# Output of a DFT surrogate for known or invented materials

ML-DFT-r2SCAN gives a neutral In vacancy in In(NO3)3 in Cc (In-rich) a formation energy of 9.0 eV.
ML-DFT-r2SCAN gives a neutral N vacancy in Hf2ON2 in Ibca (N-rich) a formation energy of 4.5 eV.